Estimates for ideal, clean interfaces

- ScAl$_{3}$(110)/PrPt$_{2}$(100): ML-predicted r²SCAN+rVV10 W$_{sep}$ 3.3 J/m2
- PrB$_{6}$(111)/RbBr(100): ML-predicted r²SCAN+rVV10 (remark: this method failed a lab check: work of separation) W$_{sep}$ 0.4 J/m2
- Sb$_{2}$Se$_{3}$(101)/cubic ZnS(110): ML-predicted r²SCAN+rVV10 W$_{sep}$ 0.3 J/m2
- YGa$_{2}$(10$\bar{1}$1)/NdGa$_{2}$(0001): ML-predicted r²SCAN+rVV10 W$_{sep}$ 2.2 J/m2
- InGaSb$_{2}$(100) [zincblende (110)]/cubic C(100): ML-predicted r²SCAN+rVV10 W$_{sep}$ 3.5 J/m2
- Ru(0001)/Si-terminated Mo$_{3}$Si(110): ML-predicted r²SCAN+rVV10 (remark: this method has passed no lab check, and failed one on pairs that react) W$_{sep}$ 4.6 J/m2
- NbAs(101)/Ni(111): ML-predicted r²SCAN+rVV10 W$_{sep}$ 3.5 J/m2
- Pt$_{2}$Te$_{3}$(0001)/LaBr$_{3}$(10$\bar{1}$0): ML-predicted r²SCAN+rVV10 (remark: this method failed a lab check: work of separation) W$_{sep}$ 0.2 J/m2
- LaGa$_{2}$(0001)/Ir$_{4}$Si$_{5}$(100): ML-predicted r²SCAN+rVV10 W$_{sep}$ 2.8 J/m2
- Sn(100)/KTaO$_{3}$(110): ML-predicted r²SCAN+rVV10 (remark: this method failed a lab check: a work of adhesion's change between two substrates) W$_{sep}$ 0.6 J/m2
- Ca(111)/HoN(100): ML-predicted r²SCAN+rVV10 (remark: this method failed a lab check: work of separation) W$_{sep}$ 1.4 J/m2
- P63/mmc Er(0001) on Pm-3m NdCd(111): ML-predicted r²SCAN+rVV10 W$_{sep}$ 2.2 J/m2